Estimates, from a fitted model

For each compound: ML-estimated elastic constant C11 [GPa]; ML-estimated H_V [HV]; ML-estimated Debye temperature [kelvin]
Si0.95Sn0.05O2, 90 989 559
TaRbSe3, 35 135 148
Pm-3m MgRu, 190 247 364
Ni5Cu3Cr2, 230 200 408
ZrC0.261N0.609, 470 1903 613
As0.3784P0.5676Co3.934Al8, 250 898 535
Ti0.83Ni1.17, 210 704 320
promethium(III) sulfide, 130 345 309
PbK3Cl5, 30 36.5 176
Zn0.74Fe0.144Mn0.036Mg0.08Al1.99O4, 290 1345 745
Sc0.04Zr0.96C0.82, 410 1907 633
Rb7Mn3BrCl18, 20 97 165
Ta2Zn2MnSrO9, 210 731 387
Tb2CsBr7, 32 68 126
cesium magnesium fluoride, 80 219 324
Nb3Li2Al2K3O13, 130 653 451